These calculated values have been blurred a little, so none is exact

polar orthorhombic HfO2, La on Hf's site next to interstitial H by approximate HSE06 => thermodynamic +1/0 level above the valence band 0.81 eV